| crystal | symmetry | case | functional | phonon thermal conductivity of the isotopically pure crystal [W/mK] |
|---|---|---|---|---|
| TiVFeOF7 | R3m | at 300 K | ML-r2SCAN+U | 4.9 |
| potassium beryllium oxalate | Pnma, No. 62 | at 300 K | ML-r²SCAN | 0.95 |